Estimates, from a fitted model

Columns: ML-estimated melting point [kelvins]; ML-estimated volume per atom [Å³]; ML-estimated highest phonon frequency [cm⁻¹]; ML-estimated Debye temperature [K]
NaZn4P3 = 1200 18.86 331 311
CdNdKTe₃ (Cmcm, #63) = 1300 35.1 165 150
Pt₄Ca₅ = 1500 23.3 216 225
Pb₂Ga₃ = 420 24.3 181 154
HgAg₃Tl₄I₆Br₃ = 610 33.2 162 105
Yb26Sn9Ru8 = 1200 26.0 183 178
H3KSr = 1000 19.03 1027 331
NF₅ = 110 13.42 1562 170
N6I4O2 = 320 25.5 1536 123
Na8CeO6 = 1300 14.18 476 460
In₁₄Sr₁₂O₃₃ (I-43d, #220) = 1900 15.11 662 353
CdZn₃Si₄N₈ = 1800 10.80 962 661
OF₄ = 100 14.58 1286 162
ZnCs₃I₅ (Pnma, #62) = 770 47.2 153 99.5
CrAl₂ = 1500 14.32 372 521
OB5.723Al0.177 (Pm-3m) = 2400 7.53 1154 1297